Estimated by a model fitted to DFT

monoclinic ZrO₂, niobium at the zirconium position complexed with iodine at the oxygen position (NbZr–IO)
functional: surrogate HSE06
binding energy of the complex for neutral pair from neutral constituents (energy released on pairing): 1.22 eV

diamond (C), iron interstitial complexed with a monovacancy (Feᵢ–v_{C})
functional: ML-HSE06
binding energy of the complex for Fermi level at the valence band maximum (energy released on pairing): 4.31 eV

molybdenite (MoS₂) in P6₃/mmc, tantalum at the molybdenum position complexed with rhenium at the molybdenum position (TaMo–ReMo)
functional: ML-HSE06
binding energy of the complex for neutral pair from neutral constituents (energy released on pairing): 1.37 eV

GaN, cobalt interstitial complexed with a gallium vacancy defect (Coᵢ–v_{Ga})
functional: estimated HSE06
binding energy of the complex for neutral pair from neutral constituents (energy released on pairing): 5.79 eV